A fitted model's guesses for materials that may not exist (not calculations):

When Y(0001)/corundum-structured Al<sub>2</sub>O<sub>3</sub>(01−12) is calculated with ML-r2SCAN+rVV10 with HSE06 band edges, the n-type SBH is 3.03 eV.
We ran ML-r²SCAN on a Hf<sub>3</sub>Si<sub>2</sub>/AlGaN<sub>2</sub>(000-1) stack and found that its interfacial energy σ is 0.10 J m⁻².
When a ScPt/GaP(100) stack is calculated with ML-r²SCAN, the interfacial energy σ is 0.35 J m⁻².
We ran ML-r²SCAN on tetragonal AuGa<sub>4</sub>Zn<sub>3</sub>Na<sub>2</sub> in P-4m2 and found that its formation energy is -0.18 eV atom⁻¹.
When hexagonal yttrium trihydroxide in P6<sub>3</sub>/m is calculated with ML-r²SCAN (remark: without LO-TO splitting), the highest-frequency Γ mode without LO–TO splitting is 3775 1/cm.
When β-Al<sub>0.25</sub>In<sub>0.25</sub>Ga<sub>1.5</sub>O<sub>3</sub>/β-Ga<sub>0.5</sub>Al<sub>1.5</sub>O<sub>3</sub> grown on β-AlIn<sub>0.5</sub>Ga<sub>0.5</sub>O<sub>3</sub>(010) is calculated with an ML model of a dielectric-dependent hybrid with spin–orbit coupling (remark: this method failed a lab check), the conduction-band offset (β-Al<sub>1.5</sub>Ga<sub>0.5</sub>O<sub>3</sub> minus β-Al<sub>0.25</sub>In<sub>0.25</sub>Ga<sub>1.5</sub>O<sub>3</sub>) is 1.39 eV.
When a-Bi<sub>25.7</sub>Ba<sub>17.9</sub>O<sub>56.4</sub> is calculated with ML-r²SCAN (remark: a learned potential made the glass), the static relative permittivity ε<sub>r</sub> is 16.8.
We ran ML-r²SCAN on tetragonal Zn<sub>4</sub>Co<sub>5</sub>Fe in P4/mmm and found that its intraband plasma frequency is 4.91 eV.
We ran ML-r2SCAN+rVV10 on a (110)-oriented orthorhombic Ag<sub>2</sub>GeTeSe<sub>2</sub> surface in Cmc2<sub>1</sub> and found that its ionization energy is 5.51 eV.
When cubic sodium bromate in P2<sub>1</sub>3 is calculated with ML-r²SCAN, the electron band mass is 4.9 m_e.
We ran ML-r²SCAN on rhombohedral SnHf<sub>3</sub>Sr<sub>3</sub>Ge<sub>2</sub>O<sub>14</sub> in R3m (remark: without LO-TO splitting) and found that its highest-frequency Γ mode without LO–TO splitting is 865 1/cm.
When rhombohedral Ga<sub>4</sub>Ba<sub>3</sub>O<sub>9</sub> in R-3m is calculated with ML-r²SCAN, the bulk modulus B is 106 GPa.
When trigonal CaSc<sub>4</sub>B<sub>4</sub>OC<sub>2</sub> in P-3m1 is calculated with ML-r²SCAN, the shear modulus of elasticity is 124 GPa.
When a film of orthorhombic Sb<sub>2</sub>Se<sub>3</sub>(100) on tetragonal Zn<sub>3</sub>P<sub>2</sub>(100), coincidence cell 2 is calculated with ML-r2SCAN+rVV10 (remark: this method failed a lab check), the work per unit area to separate the interface into two free surfaces is 0.50 J m⁻².
When In(101) on Ti-ended PbTiO3(100) (tetragonal perovskite structure) is calculated with ML-r2SCAN+rVV10 (remark: this method failed a lab check), the reversible work per unit area to separate the interface into two free surfaces is 0.69 J m⁻².
When amorphous SiO2/HfO2 with an oxide layer of 75% Be and 25% Ta is calculated with ML-r²SCAN (remark: a learned potential made the glass; this method failed a lab check; the HfO2 is largely crystalline), the Vth change is 0.103 V.
We ran ML-r2SCAN+rVV10 on a (110)-oriented tetragonal In<sub>2</sub>TlKO<sub>4</sub> surface in P4/mcc and found that its ionization energy is 4.55 eV.
When trigonal In<sub>2</sub>BaGe<sub>2</sub> in P-3m1 is calculated with ML-r²SCAN, the predicted band gap E<sub>g</sub> is 0.00 eV.
When a-Ge<sub>31.7</sub>Al<sub>4.7</sub>O<sub>49.6</sub>N<sub>14</sub> is calculated with an ML model of a learned potential, the density ρ is 3.59 g/cc.
We ran ML-r2SCAN+rVV10 on tetragonal Rb<sub>2</sub>TeI<sub>4</sub> in I4/mmm and found that its hole effective mass m<sub>p</sub>* is 4.6 m_e.
We ran ML-r²SCAN on a single V ↔ Cu site swap in orthorhombic copper(II) metavanadate in Pbam (charge: 0) and found that its total energy change on exchanging the positions of two nearby atoms is 2.35 eV.
When a (130)-oriented orthorhombic InCuBaS<sub>3</sub> surface in Cmcm is calculated with ML-r2SCAN+rVV10, the ionization energy is 4.20 eV.
When tetragonal Pt<sub>3</sub>NiAl<sub>6</sub>Ti<sub>18</sub>Ca<sub>4</sub> in P4/mmm is calculated with ML-r²SCAN, the predicted band gap E<sub>g</sub> is 0.00 eV.
We ran ML-r2SCAN+rVV10 on bilayer Be2Al2Se5 (remark: this method failed a lab check) and found that its energy per unit area required to separate the layers is 0.292 J m⁻².
We ran ML-r²SCAN on a (10-11)-oriented hexagonal Mn<sub>2</sub>SiC surface in P6<sub>3</sub>/mmc and found that its workfunction is 4.54 eV.
We ran ML-LDA on orthorhombic Nb<sub>2</sub>ScC<sub>3</sub> in Pnma and found that its shear modulus of elasticity is 207 GPa.
When crystalline Hf<sub>3</sub>Pt on ZrO<sub>2</sub> is calculated with ML-r²SCAN (remark: a learned potential made the glass; this method failed a lab check), the effective workfunction Φ<sub>eff</sub> is 3.60 eV.
We ran ML-r2SCAN with hybrid band edges on amorphous Y0.9Nb0.1O1.6 on GaSb (remark: a learned potential made the glass; this method failed a lab check) and found that its conduction band offset (Y<sub>0.9</sub>Nb<sub>0.1</sub>O<sub>1.6</sub> relative to GaSb) is 1.97 eV.
When a (001)-oriented monoclinic indium orthoarsenate surface in P2/c is calculated with ML-r²SCAN, the surface formation energy is 1.15 J m⁻².
When amorphous gallium-antimony-phosphorus-selenium (14 at.% Ga, 23 at.% Sb, 30 at.% P and 33 at.% Se) is calculated with ML-r2SCAN+rVV10 (remark: a learned potential made the glass), the E<sub>form</sub> is -0.17 eV atom⁻¹.
When orthorhombic Cr<sub>5</sub>Al<sub>3</sub>Ti<sub>36</sub>Ge<sub>10</sub> in Pmmm is calculated with ML-r²SCAN, the formation energy is -0.38 eV atom⁻¹.
When rhombohedral AlCo<sub>2</sub>C in R3m is calculated with ML-r²SCAN, the orientation-averaged linear expansion coefficient α(300 K) is 8.7 10⁻⁶/K.